Estimates for ideal, clean interfaces

Within ML-r2SCAN+rVV10, ScAl$_{3}$N$_{4}$(010) [Cm] [wurtzite (11-20)] covered by BiGaO$_{3}$(001) [Pcca] is found to have a work of separation of 2.3 J/m².
Li(110) on AlN(10−10) (wurtzite structure) was studied in ML-r2SCAN+rVV10 (remark: this method failed its lab check), where its work of separation equals 1.6 J/m².
Within ML-r2SCAN+rVV10, Mo$_{3}$Te$_{4}$(01$\bar{1}$2) [R$\bar{3}$] covered by Ac(110) [Fm$\bar{3}$m] is found to have a work of separation of 1.7 J/m².
SiO$_{2}$(100) [P4$_{1}$2$_{1}$2] covered by LaPd$_{3}$(110) [Pm$\bar{3}$m] was studied in ML-r2SCAN+rVV10 (remark: this method failed a lab check: work of separation), where its work of separation equals 2.5 J/m².
Within ML-r2SCAN+rVV10, Ca(001) on Co-ended CoSi(111) (FeSi structure) (remark: this method has passed no lab check, and failed one on pairs that react) is found to have a work of separation of 2.4 J/m².
Within ML-r2SCAN+rVV10, ZrGeTe$_{4}$(010) [Cmc2$_{1}$] covered by ScPtSb(110) [F$\bar{4}$3m] is found to have a work of separation of 0.7 J/m².
Within ML-r2SCAN+rVV10, PrMg(110) [Pm$\bar{3}$m] covered by Ti$_{3}$AlN(100) [Pm$\bar{3}$m] is found to have a work of separation of 2 J/m².
Within ML-r2SCAN+rVV10, NaCl(110) [Fm$\bar{3}$m] covered by RuB$_{2}$(110) [Pmmn] (remark: this method failed a lab check: work of separation) is found to have a work of separation of 0.7 J/m².
Fm-3m PbS(110) on Fd-3m ZnAl2S4(110) was studied in ML-r2SCAN+rVV10, where its work of separation equals 0.6 J/m².
Pt(110) [Fm$\bar{3}$m] covered by Co(110) [Fm$\bar{3}$m] was studied in ML-r2SCAN+rVV10, where its work of separation equals 4.4 J/m².
Within ML-r2SCAN+rVV10, Ba$_{2}$BiSbO$_{6}$(10$\bar{1}$4) [R$\bar{3}$] covered by MgPd(110) [Pm$\bar{3}$m] (remark: this method failed a lab check: work of separation) is found to have a work of separation of 1.5 J/m².
Within ML-r2SCAN+rVV10, Cmcm ZrSi2(010) on P6222 NbGe2(10-11) is found to have a work of separation of 3.1 J/m².
BaZrO$_{3}$(110) [Pm$\bar{3}$m] covered by YP(100) [Fm$\bar{3}$m] was studied in ML-r2SCAN+rVV10 (remark: this method failed a lab check: work of separation), where its work of separation equals 1.1 J/m².
Te$_{3}$SeO$_{8}$(001) [P$\bar{1}$] covered by BeTe(110) [F$\bar{4}$3m] was studied in ML-r2SCAN+rVV10, where its work of separation equals 0.3 J/m².
V$_{2}$MoO$_{8}$(010) [Cmm2] covered by GaS(0001) [P6$_{3}$/mmc] was studied in ML-r2SCAN+rVV10, where its work of separation equals 0.3 J/m².
BaSiO$_{3}$(001) [P2$_{1}$2$_{1}$2$_{1}$] covered by NaI(100) [Fm$\bar{3}$m] was studied in ML-r2SCAN+rVV10, where its work of separation equals 0.5 J/m².